# Values estimated by a neural network for materials that may not exist (not calculations)

Calculations on Ba4BiAsBr2 (space group P2/m) with ML-r2SCAN shifted to the HSE06 gap+SOC yield a refractive index at 589 nm of 2.75.
With ML-r2SCAN+rVV10 shifted to the HSE06 gap, we obtain for RhSc7Br12 (space group #189) a refractive index at 589 nm of 2.15.
Calculations on Ag2Pa2Ba3TeSe9 (space group #82) with ML-r2SCAN+rVV10 shifted to the HSE06 gap yield a refractive index at 589 nm of 3.53.
Calculations on KBaP3O9·3H2O (space group #2) with ML-r2SCAN shifted to the HSE06 gap+SOC yield a refractive index at 589 nm of 1.55.
Calculations on Tl5Li2Na5Br14 (space group #14) with ML-r2SCAN+rVV10 shifted to the HSE06 gap yield a refractive index at 589 nm of 2.13.
Calculations on WFeLaO6 (space group #7) with ML-r2SCAN+U shifted to the HSE06 gap yield a refractive index at 589 nm of 2.36.
Calculations on CeCrP2O8 (space group #147) with ML-r2SCAN+U shifted to the HSE06 gap yield a refractive index at 589 nm of 1.76.
Calculations on C2H3AgN4 (space group C2/c) with ML-r2SCAN+rVV10 shifted to the HSE06 gap yield a refractive index at 589 nm of 1.88.